Surrogate-model predictions

formula & symmetry & system & theory & result \\
\hline
wurtzite GaN & P63mc, No. 186 & nitrogen divacancy & ML-HSE & E_bind (isolated defects minus complex) for Va_N[0] + Va_N[0] -> (Va_N-Va_N)[0] 1.07 eV \\
diamond cubic Si & Fd-3m, No. 227 & pair made of Au on a lattice site and Au on a lattice site & ML-predicted HSE & E_bind (isolated defects minus complex) for Au_Si[0] + Au_Si[0] -> (Au_Si-Au_Si)[0] 1.57 eV \\
ferroelectric orthorhombic HfO2 & - & pair made of La on the Hf site and Nb on the Hf site & estimated HSE & E_bind (isolated defects minus complex) for La_Hf[+1] + Nb_Hf[+1] -> (La_Hf-Nb_Hf)[+2] 0.08 eV \\
3C-SiC & F-43m & As on Si's site next to interstitial Be & surrogate HSE & E_bind (isolated defects minus complex) for neutral defects 0.16 eV \\
α-Al2O3 & - & pair made of Fe on the Al site and an interstitial Na atom & surrogate HSE & E_bind (isolated defects minus complex) for neutral defects 4.57 eV \\
alpha-quartz SiO2 & P3221, No. 154 & pair made of As on the Si site and Sc on the Si site & ML-estimated HSE & E_bind (isolated defects minus complex) for neutral defects 4.47 eV \\
2H-AlN & - & pair made of Mn on the Al site and a vacant Al site & ML-HSE & E_bind (isolated defects minus complex) for Mn_Al[-1] + Va_Al[-3] -> (Mn_Al-Va_Al)[-4] -1.37 eV \\